Output of a DFT surrogate (not simulated directly).

| compound | theory | remark | electron barrier [eV] |
|---|---|---|---|
| Fm-3m aluminum(100)/C2/c LSO(11-1) contact | ML-r2SCAN+rVV10 with HSE06 band edges | this method failed a lab check | 1.71 |
| I4/mmm titanium trialuminide (112)/Pm-3m lanthanum aluminate (110) contact | ML-r2SCAN+rVV10 with HSE06 band edges | this method failed a lab check | 0.62 |
| P4/mmm NbIr(110) on C2/m Lu2Si2O7(010), fit 2 | ML-r2SCAN+rVV10 with HSE06 band edges | this method failed a lab check | 2.15 |
| P-6m2 zirconium monotelluride (11-20)/R-3m KLaO2(10-14) contact, coincidence cell 2 | ML-r2SCAN+rVV10 with HSE06 band edges | this method failed a lab check | 1.22 |
| Fm-3m copper(111)/Fddd RuGa2(010) contact | ML-r2SCAN+rVV10 with HSE06 band edges | this method failed a lab check | 0.81 |
| Fd-3m NdPt2(110)/Fm-3m yttrium nitride (100) contact | ML-r2SCAN+rVV10 with HSE06 band edges | this method failed a lab check; 4f levels left out | -0.10 |
| Fm-3m ScSb(100) on Pnma GaO2H(100) | ML-r2SCAN+rVV10 with HSE06 band edges | this method failed a lab check | 0.64 |
| I41md TaP(001) on P-4m2 AlInP2(100) [zincblende (110)] | ML-r2SCAN+rVV10 with HSE06 band edges | this method failed a lab check | 1.14 |